{"formula": "K4NiSb2S8", "sg": "P-1", "xc": "ML-HSE06", "estimated energy band gap [eV]": 2.85}
{"formula": "Rb4Mn3Cl10", "sg": "I4/mmm, tetragonal", "xc": "ML-HSE06", "estimated energy band gap [eV]": 5.44}
{"formula": "tantalum diselenide (TaSe2)", "sg": "R3m, rhombohedral", "case": "neutral tantalum monovacancy (V_Ta), Ta-rich", "xc": "ML-r2SCAN", "formation energy E_f [eV]": 4.57}
{"formula": "amorphous Sr42Al34Si24 oxide", "xc": "ML-HSE06", "remark": "a learned potential made the glass", "estimated electronic band gap taking tail states into account [eV]": 5.07}